Surrogate-model predictions

Sr3SnO(100) deposited on CdF2(110)
functional: ML-predicted r2SCAN+rVV10
remark: this method failed a lab check: work of separation
ideal work of separation (W_sep): 2.23 J/m^2

V3B4(001) deposited on AlWO4(20-1)
functional: ML-predicted r2SCAN+rVV10
remark: this method failed a lab check: work of separation
ideal work of separation (W_sep): 2.12 J/m^2

Ni(111) deposited on YOF(01-12)
functional: ML-predicted r2SCAN+rVV10
remark: this method failed a lab check: work of separation
ideal work of separation (W_sep): 1.15 J/m^2

NbIr(100) deposited on ThIr5(11-21)
functional: ML-predicted r2SCAN+rVV10
ideal work of separation (W_sep): 5.07 J/m^2

P63/mmc Lu(0001) on I4/m Zr5Te4(100)
functional: ML-predicted r2SCAN+rVV10
ideal work of separation (W_sep): 1.44 J/m^2

TiB(001) deposited on ScNi2(100)
functional: ML-predicted r2SCAN+rVV10
ideal work of separation (W_sep): 4.12 J/m^2

I4/mmm In(101) on Pm-3m ScF3(110)
functional: ML-predicted r2SCAN+rVV10
remark: this method failed a lab check: work of separation
ideal work of separation (W_sep): 0.26 J/m^2

hexagonal Co(0001) deposited on HgPo(100)
functional: ML-predicted r2SCAN+rVV10
ideal work of separation (W_sep): 2.07 J/m^2

K2MgH4(001) deposited on TlSbTe2(10-14)
functional: ML-predicted r2SCAN+rVV10
ideal work of separation (W_sep): 0.3 J/m^2

Ta5Ge3(110) deposited on Nb3Pt(110)
functional: ML-predicted r2SCAN+rVV10
ideal work of separation (W_sep): 5.15 J/m^2

Pm-3m NbRh3(111) on Pm-3m RuAl(111)
functional: ML-predicted r2SCAN+rVV10
ideal work of separation (W_sep): 4.49 J/m^2

R-3c InBO3(10-11) on P21/m TiS3(001)
functional: ML-predicted r2SCAN+rVV10
ideal work of separation (W_sep): 0.35 J/m^2

Nb3S4(10-10) deposited on LiTl(100)
functional: ML-predicted r2SCAN+rVV10
ideal work of separation (W_sep): 1.43 J/m^2

Ir(111) on La2SiO5(100) (X1 oxyorthosilicate structure)
functional: ML-predicted r2SCAN+rVV10
remark: this method failed a lab check: a work of adhesion's change between two substrates
separation work: 1.09 J/m^2

PtCoO2(01-12) deposited on NiGe(101)
functional: ML-predicted r2SCAN+rVV10
ideal work of separation (W_sep): 2.45 J/m^2

YPd3(100) deposited on IrGe(001)
functional: ML-predicted r2SCAN+rVV10
ideal work of separation (W_sep): 3 J/m^2

Cmmm Ta5B6(010) on P6/mmm LaGa2(10-11)
functional: ML-predicted r2SCAN+rVV10
ideal work of separation (W_sep): 2.9 J/m^2

NiSb(10-10) deposited on Ti3AlN(100)
functional: ML-predicted r2SCAN+rVV10
ideal work of separation (W_sep): 1.96 J/m^2

CrB(010) deposited on HfIr3(100)
functional: ML-predicted r2SCAN+rVV10
ideal work of separation (W_sep): 5.52 J/m^2

Rh(001)/O-terminated PtCoO2(0001) stack
functional: ML-predicted r2SCAN+rVV10
remark: this method has passed no lab check, and failed one on pairs that react
separation work: 3.2 J/m^2

LaMg3(100) deposited on Au(100)
functional: ML-predicted r2SCAN+rVV10
ideal work of separation (W_sep): 3.01 J/m^2

Ti2GaN(0001) deposited on Lu(10-10)
functional: ML-predicted r2SCAN+rVV10
ideal work of separation (W_sep): 3.4 J/m^2

TaSi2(0001) deposited on LaOF(101)
functional: ML-predicted r2SCAN+rVV10
remark: this method failed a lab check: work of separation
ideal work of separation (W_sep): 1.55 J/m^2

Co2FeAl(100) deposited on Ca2AsI(10-14)
functional: ML-predicted r2SCAN+rVV10
remark: this method failed a lab check: work of separation
ideal work of separation (W_sep): 1.63 J/m^2

FePd(001) deposited on ZnGa2Te4(100)
functional: ML-predicted r2SCAN+rVV10
remark: this method failed a lab check: work of separation
ideal work of separation (W_sep): 1.66 J/m^2

ScSb(100) deposited on Ge3N4(10-10)
functional: ML-predicted r2SCAN+rVV10
remark: this method failed a lab check: work of separation
ideal work of separation (W_sep): 2.14 J/m^2

Hf3AlN(010) deposited on Hf3Al3C5(0001)
functional: ML-predicted r2SCAN+rVV10
ideal work of separation (W_sep): 3.55 J/m^2

C2/m Pt3Si(110) on Fd-3m Ge(100)
functional: ML-predicted r2SCAN+rVV10
remark: this method failed a lab check: work of separation
ideal work of separation (W_sep): 2.54 J/m^2

SrGa4(103) deposited on CuPN2(101)
functional: ML-predicted r2SCAN+rVV10
remark: this method failed a lab check: work of separation
ideal work of separation (W_sep): 2.24 J/m^2

HoS(100) deposited on YSi(010)
functional: ML-predicted r2SCAN+rVV10
ideal work of separation (W_sep): 1.19 J/m^2

TmTl(111) deposited on ThIr5(11-21)
functional: ML-predicted r2SCAN+rVV10
ideal work of separation (W_sep): 3.57 J/m^2

Fm-3m InTe(100) on F-43m GaSb(100)
functional: ML-predicted r2SCAN+rVV10
remark: this method failed a lab check: work of separation
ideal work of separation (W_sep): 0.71 J/m^2